Machine-learning estimates, not calculations

monoclinic ZrO2, (N(O) + Zr(O)) complex by estimated HSE06 (remark: shallow levels aren't counted) -> transition level above valence band (0/-1) 4.16 eV